# Machine-learning estimates

Calculations on Mn in Ag at 700 K with ML-DFT (r2SCAN) yield a ΔG$_{seg}$ at grain boundaries of -0.01 eV.
With ML-DFT (r2SCAN), we obtain for Sr in Ag at 550 K a ΔG$_{seg}$ at grain boundaries of -0.92 eV.
With ML-DFT (r2SCAN), we obtain for the Mg impurity in Ag at T = 550 K a ΔG$_{seg}$ at grain boundaries of -0.14 eV.
With ML-DFT (r2SCAN), we obtain for Si dissolved in Co (hcp) at 850 K a ΔG$_{seg}$ at grain boundaries of -0.25 eV.
Calculations on the Li impurity in Cu at T = 450 K with ML-DFT (r2SCAN) yield a ΔG$_{seg}$ at grain boundaries of -0.26 eV.
With ML-DFT (r2SCAN), we obtain for the Si impurity in Co at T = 600 K a ΔG$_{seg}$ at grain boundaries of -0.29 eV.
Calculations on Ge in W at 850 K with ML-DFT (r2SCAN) yield a ΔG$_{seg}$ at grain boundaries of -1.48 eV.
With ML-DFT (r2SCAN), we obtain for B dissolved in Co (hcp) at 550 K a ΔG$_{seg}$ at grain boundaries of -1.32 eV.